These calculated values have been blurred a little, so none is exact.

In the approximate r²SCAN description of Ca-doped Au at 900 K, the Gibbs energy of GB segregation is -0.58 eV.
The segregation energy E_seg from the bulk for the P-for-Si substitution in layer 1 of wide a-Ti₀.₅₀Si₀.₅₀/Si interface sample 6 (site 5, NN: 1 Ti + 4 Si), according to approximate r2SCAN (VASP, unrelaxed), is about -0.3 eV.
We consider a (10-11) grain boundary in Ru with O in hole 2, for which the approximate r2SCAN (Ansatz, on a learned potential's structure, cutoff ev: 700, mesh ang: 32) E_seg per defect is about -1.20 eV.
Checked the approximate r²SCAN acceptor ionization energy (0/1-) for a vacancy on the oxygen sublattice paired with zirconium replacing silicon in α-quartz SiO₂ (P3₂21, #154) and got about 6.14 eV.
Property: E(impurity at interface) − E(impurity in bulk Ge); system: carbon occupying the germanium site at the interface of GaAs grown on (001)-oriented germanium (sheet concentration of 1.55×10¹⁴ atoms/cm²); approximate r²SCAN value: -0.36 eV.
Next is Re3B on GaN(000-1) (remark: this method failed its lab check), where approximate r2SCAN with HSE06 band edges puts the hole Schottky barrier at 2.11 eV.
